# ML estimates for known or invented materials (not calculations)

formula  theory  estimated second layer's gap [eV]
AlAsSb (Sb content 12.5%)/In0.3125Al0.3125Ga0.375As interface, strained to GaAs (001)  ML-HSE06 + spin-orbit coupling  1.37
GaAs/GaAsP (P content 18.75%) interface, strained to GaP (110)  ML-HSE06 + spin-orbit coupling  1.39